Values estimated by a neural network

We ran ML-r2SCAN with HSE06 band edges on Cl on O's site in ZnGaON in Pca21 (remark: further charges may be stable) and found that its charge-state transition level (+/0) referenced to the VBM is 2.67 eV.
When As on S's site in AgPS in Pnma is calculated with ML-HSE06 (remark: further charges may be stable), the charge-state transition level (+/0) referenced to the VBM is 0.09 eV.
We ran ML-HSE06 on La on Hg's site in CuHg2AlSe4 in I-4 (remark: further charges may be stable) and found that its charge-state transition level (+/0) referenced to the VBM is 0.84 eV.
We ran ML-HSE06 on a Zr atom occupying an Y lattice site (Zr_Y) in trigonal YCu3Sc2S6 in P31m, No. 157 (remark: further charges may be stable) and found that its charge-state transition level (+/0) referenced to the VBM is 1.56 eV.
We ran ML-r2SCAN with HSE06 band edges on H in an interstitial position (H_i) in hexagonal BeO in P6_3mc, No. 186 (remark: further charges may be stable) and found that its charge-state transition level (+/0) referenced to the VBM is 5.37 eV.
We ran ML-HSE06 on a C atom occupying a N lattice site (C_N) in monoclinic SrSiN2 in P2_1/c, No. 14 (remark: further charges may be stable) and found that its charge-state transition level (+/0) referenced to the VBM is 0.45 eV.
When a Cl atom occupying an O lattice site (Cl_O) in lithium niobite (LiNbO2) is calculated with ML-DD-RSH-CAM (remark: further charges may be stable), the charge-state transition level (+/0) referenced to the VBM is 1.73 eV.
We ran ML-r2SCAN with HSE06 band edges on S on P's site in Ca2GaPN4 in Pmn21 (remark: further charges may be stable) and found that its charge-state transition level (+/0) referenced to the VBM is 2.32 eV.
We ran ML-DD-RSH-CAM on a S atom occupying a Cl lattice site (S_Cl) in monoclinic TiTeCl3F5 in Cm, No. 8 (remark: further charges may be stable) and found that its charge-state transition level (+/0) referenced to the VBM is 2.75 eV.
We ran ML-r2SCAN with HSE06 band edges on Tm replacing K in K₂Cs₄Be₂O₅ in No. 136 (remark: further charges may be stable; 4f levels left out) and found that its charge-state transition level (+/0) referenced to the VBM is 3.57 eV.
We ran ML-DD-RSH-CAM on Mg on Al's site in Al2GeSe in I-42d (remark: further charges may be stable) and found that its charge-state transition level (+/0) referenced to the VBM is 0.34 eV.
We ran ML-r2SCAN with HSE06 band edges on a Hf atom occupying a Bi lattice site (Hf_Bi) in monoclinic Bi2WO6 in P2_1/c, No. 14 (remark: further charges may be stable) and found that its charge-state transition level (+/0) referenced to the VBM is 3.15 eV.